Provenance: each value below was estimated by a machine-learned model emulating the named method, and none was calculated or measured. Some random noise has been added.

For an interface between W5Si3 and Si(111) containing a single zinc interstitial (remark: an idealized interface), the best-site segregation energy (interface minus semiconductor interior) expected from estimated DFT (r2SCAN) is about -1.9 eV.
Density functional theory with estimated hybrid DFT (HSE06) puts the pair binding energy (neutral defects, energy cost of separating the pair) for chlorine at a substitutional site next to zirconium at a substitutional site in Si at 2.74 eV.
Evaluating the segregation energy per atom (most stable interface position minus a position inside the semiconductor) for one phosphorus atom in place of a host Si atom sitting between the Ni3B film and the SiGe(110) surface (remark: an idealized interface) with estimated DFT (r2SCAN) gives -0.8 eV.
With exchange and correlation described by estimated hybrid DFT (HSE06), the association energy for neutral defects (positive = bound) for the Zn–Zn complex (Zn_C–Zn_i) in cubic C (Fd-3m) is 6.1 eV.
System: Cd(0001) on NiGe(111) with nitrogen at an areal density of 4.9 nm^-2 where the two meet (remark: not checked against measurements); functional: estimated DFT (r2SCAN); relaxed work of separation (impurity left on the energetically preferred surface): 0.77 J m⁻².
We report the estimated r2SCAN+rVV10 relaxed film-substrate work of separation for Cr(110) on Pd2Si(11-21) with 8.5 atoms/nm² of boron where the two meet (remark: this method has passed no lab check, and failed one on pairs that react) as 2.88 J m⁻².
Estimated hybrid DFT (HSE06) | the Ta-Cr pair (Ta_{Ge}–Crᵢ) in α-germanium | E_bind for neutral pair from neutral constituents (energy cost of separating the pair) | 1.68 eV
With the estimated r2SCAN+rVV10 functional, the relaxed interfacial work of separation for Sb(0001) on V-terminated SrVO3(001) with phosphorus at 2.00 monolayer coverage between them (remark: this method has passed no lab check, and failed one on pairs that react) works out to about 0.4 J m⁻².
For reference, the estimated hybrid DFT (HSE06) pairing energy (neutral pair from neutral constituents, > 0 is attractive) for a nearest-neighbor Pt_Y–v_Y pair in C-type yttria is 1.0 eV.
Estimated DFT (r2SCAN) | a single tellurium atom replacing Si sitting between the PdGa film and the Si(001) surface (remark: an idealized interface) | minimum segregation energy (interface minus semiconductor interior, at the most favourable site) | about -1.8 eV
Within estimated r2SCAN+rVV10, the relaxed work of separation for Cu(001) on V2C(111) with 2.2 atoms of zirconium per square nanometre trapped beneath the film (remark: this method has passed no lab check, and failed one on pairs that react) comes to 3.5 J m⁻².
For the sequential binding energy (energy with which the preformed neutral cluster holds one further neutral interstitial) for vanadium at an interstitial site attached to a vacancy with four Sn on neighbouring lattice sites in diamond-cubic Ge (Fd$\bar{3}$m, cubic), the estimated hybrid DFT (HSE06) value is about 2.1 eV.
